Approximate values from a learned model for possibly hypothetical materials

When Mn1 Mo1 O6 Sr2 (space group I4/mmm) is calculated with ML-DFT (r2SCAN), the magnitude of the spin polarization at the Fermi level is 46.3 %.